Estimated by a model fitted to DFT

monoclinic HfO2 (P21/c), O on Hf's site next to interstitial O | surrogate hybrid DFT (HSE06) | binding energy of the complex ((O<sub>Hf</sub>-O<sub>i</sub>)<sup>2-</sup> formed from O<sub>Hf</sub><sup>0</sup> + O<sub>i</sub><sup>2-</sup>, energy released on pairing): 1.71 eV
beta-Ga2O3 (C2/m), Mg on Ga's site next to interstitial N | ML-estimated hybrid DFT (HSE06) | binding energy of the complex ((Mg<sub>Ga</sub>-N<sub>i</sub>)<sup>2+</sup> formed from Mg<sub>Ga</sub><sup>0</sup> + N<sub>i</sub><sup>2+</sup>, energy released on pairing): 0.92 eV
hafnon (hafnium silicate), pair made of a Cd substitutional on Hf and a Ga substitutional on Hf | ML-hybrid DFT (HSE06) | binding energy of the complex (E<sub>F</sub> = E<sub>v</sub> + E<sub>g</sub>/2, energy released on pairing): -0.49 eV
h-BN (P63/mmc), Sc on B's site next to interstitial O | ML-estimated hybrid DFT (HSE06) | binding energy of the complex ((Sc<sub>B</sub>-O<sub>i</sub>)<sup>+</sup> formed from Sc<sub>B</sub><sup>0</sup> + O<sub>i</sub><sup>+</sup>, energy released on pairing): 1.71 eV
bixbyite scandium oxide, pair made of a Zr substitutional on Sc and Li in an interstitial position | surrogate hybrid DFT (HSE06) | binding energy of the complex ((Zr<sub>Sc</sub>-Li<sub>i</sub>)<sup>2+</sup> formed from Zr<sub>Sc</sub><sup>+</sup> + Li<sub>i</sub><sup>+</sup>, energy released on pairing): -0.22 eV
diamond-cubic germanium, pair made of a substitutional S atom and Co in an interstitial position | ML-hybrid DFT (HSE06) | binding energy of the complex (n-type limit, E<sub>F</sub> = E<sub>c</sub>, energy released on pairing): 0.74 eV
diamond cubic Si (Fd-3m), N on Si's site next to interstitial Cr | ML-predicted hybrid DFT (HSE06) | binding energy of the complex (n-type limit, E<sub>F</sub> = E<sub>c</sub>, energy released on pairing): 1.89 eV
wurtzite aluminum nitride, pair made of a Fe substitutional on Al and an I substitutional on N | ML-estimated hybrid DFT (HSE06) | binding energy of the complex ((Fe<sub>Al</sub>-I<sub>N</sub>)<sup>0</sup> formed from Fe<sub>Al</sub><sup>-</sup> + I<sub>N</sub><sup>+</sup>, energy released on pairing): 1.63 eV
MgO (Fm-3m), Nb on Mg's site next to P on O's site | estimated hybrid DFT (HSE06) | binding energy of the complex ((Nb<sub>Mg</sub>-P<sub>O</sub>)<sup>6+</sup> formed from Nb<sub>Mg</sub><sup>3+</sup> + P<sub>O</sub><sup>3+</sup>, energy released on pairing): -2.27 eV
InGaZnO4 (P2/m), B on Zn's site next to Y on Ga's site, an ordered alloy | ML-estimated hybrid DFT (HSE06) | binding energy of the complex ((B<sub>Zn</sub>-Y<sub>Ga</sub>)<sup>+</sup> formed from B<sub>Zn</sub><sup>+</sup> + Y<sub>Ga</sub><sup>0</sup>, energy released on pairing): 0.36 eV
monoclinic zirconia, pair made of a B substitutional on Zr and a F substitutional on O | surrogate hybrid DFT (HSE06) | binding energy of the complex ((B<sub>Zr</sub>-F<sub>O</sub>)<sup>+</sup> formed from B<sub>Zr</sub><sup>0</sup> + F<sub>O</sub><sup>+</sup>, energy released on pairing): 0.5 eV
zincblende aluminum arsenide (F-43m), pair made of a C substitutional on As and Na in an interstitial position | ML-hybrid DFT (HSE06) | binding energy of the complex ((C<sub>As</sub>-Na<sub>i</sub>)<sup>0</sup> formed from C<sub>As</sub><sup>-</sup> + Na<sub>i</sub><sup>+</sup>, energy released on pairing): 0.39 eV